Calculated results with some random noise added

{"compound": "4H-SiC", "system": "phosphorus-fluorine pair (P_Si–F_C)", "method": "approximate HSE06", "transition level above valence band (+3/+2) [eV]": 0.63}